Rough figures, taken from calculations and perturbed at random.

Result for Al-vacancy-assisted migration of Al-site La in corundum aluminum(III) oxide (q=-3) (remark: The lowest form has the vacancy as far from the guest as the definition allows, so they may repel, and be kept together only by the definition), approximate hybrid DFT (HSE06) level, migration barrier in all three dimensions: 2.5 eV.
The short answer is that the approximate PBE0 metastable (-/2-) level relative to the valence band maximum for Si on Al's site next to a vacancy of N in wurtzite AlN (P63mc) is 5.70 eV.
Note on MgH2(100) [P42/mnm] with a Bi4Te3(10-14) [R-3m] overlayer: valence band offset (Bi4Te3 relative to MgH2) with approximate r²SCAN+rVV10 with HSE06 band edges is 3.51 eV.
Modelling P on the C site neighboring Cl on the C site (P_C–Cl_C) in 4H-carborundum with approximate hybrid DFT (HSE06), one finds that the E_bind for neutral defects (isolated defects minus complex) is about 0.5 eV.
The short answer is that the approximate DFT (r2SCAN) migration barrier in all three dimensions for H migration by the interstitial mechanism in SiC (F-43m, 3C, charge -1) (remark: The final single points moved r2SCAN's barrier by -0.21 eV, so it depends on the k-points, or on which electronic state a run finds; At the lowest form or the saddle a carrier is only weakly bound, and spreads over much of the supercell) is about 1.51 eV.
System: a vacancy of In next to interstitial H in InGaZnO4 (P2/m, an ordered alloy) (remark: the host may rearrange around v_In–H_i(+1)); functional: approximate hybrid DFT (HSE06); (+/-) level's depth below the conduction band minimum: about 2.13 eV.
